compound & symmetry & case & method & result \\
\hline
monoclinic Al10 Au1 Pd1 Sb12 & No. 10 & - & ML-DFT (r2SCAN) & 66 component of the elastic stiffness tensor in Voigt notation 26.9 GPa \\
monoclinic Co3 Si2 Ti2 & No. 12 & - & ML-DFT (r2SCAN) & maximum plasma frequency 2.79 eV \\
orthorhombic C₃H₇CdBr₂NSe₂ & No. 33 & - & ML-r2SCAN+rVV10 & predicted bandgap volume deformation potential αV 0.21 eV \\
tetragonal Cd1 Cl5 Rb3 & No. 97 & - & ML-r2SCAN+U+rVV10 & net magnetization 0.000 μB/atom \\
hexagonal As2 Ni1 Ti6 & No. 189 & - & ML-DFT (r2SCAN) & spectral width of the hyperbolic regime 0.000 eV \\
SrMn4Al3Ni4 & P4/mbm & - & ML-DFT (r2SCAN) & ε2^inter(1.25 eV) 28.4 \\
monoclinic F3 La5 O10 Te2 & No. 12 & - & ML-r2SCAN shifted to the HSE06 gap & static refractive index n(0) 1.91 \\
interface of Cd₀.₁₂₅Zn₀.₈₇₅Se with Al₀.₃₁₂₅Ga₀.₆₈₇₅As₀.₅P₀.₅, coherently strained to (110)-oriented Ge & - & - & ML-HSE06 + SOC & predicted Eg(Al₀.₃₁₂₅Ga₀.₆₈₇₅As₀.₅P₀.₅) 1.93 eV \\
monoclinic Fe1 La3 O17 U2 V2 & No. 8 & - & ML-DFT (r2SCAN) & volumetric mass density 5.91 g/cm³ \\
monoclinic Cu1 Hg1 O4 Sr1 & No. 15 & - & ML-hybrid DFT (HSE06) & net magnetization 0.000 μB/atom \\
Ta2BS & P63/mmc & - & ML-DFT (r2SCAN) & universal anisotropy index A^U 0.200 \\
Na2CaMgCl6 & P-1 & at 300 K & ML-r2SCAN+rVV10 & median lifetime of the phonons responsible for heat conduction 2.79 ps \\
orthorhombic As1 O7 Tm1 Y2 & No. 63 & - & ML-r2SCAN shifted to the HSE06 gap & birefringence at a wavelength of 589 nm 0.0220 \\
cubic Mg1 Pd4 Rh1 & No. 216 & - & ML-DFT (r2SCAN) & real part of the relative permittivity at 633 nm -13.2 \\
tetragonal In2 Mg1 P4 Sn1 & No. 121 & - & ML-r2SCAN+rVV10 & predicted direct band gap 1.43 eV \\
tetragonal Gd1 Ge1 Sn1 & No. 129 & - & ML-DFT (r2SCAN) & shear sound velocity 2.19 km s⁻¹ \\